Estimates for ideal, clean interfaces

[ML-predicted r2SCAN+rVV10] Fm-3m Co(111) on Im-3m Li(111): work of separation = 2.13 J/m²